Machine-learning estimates, not calculations

surrogate HSE06 gives Ca on Ga's site next to interstitial N in beta-Ga2O3 (C2/m) a binding energy (positive if they attract) (Ca_Ga(0) + N_i(+2) → Ca_Ga–N_i(+2)) of 0.83 eV.
ML-estimated HSE06 gives P_Si–Ag_Si in diamond cubic Si a binding energy (positive if they attract) (Ag_Si(-1) + P_Si(+1) → Ag_Si–P_Si(0)) of 1.16 eV.
ML-estimated HSE06 gives Se on O's site next to interstitial Cr in monoclinic HfO2 (P21/c) a binding energy (positive if they attract) (between neutral defects) of 0.59 eV.
surrogate HSE06 gives Al on C's site next to Pd on Si's site in 4H-SiC (P63mc) a binding energy (positive if they attract) (between neutral defects) of 1.64 eV.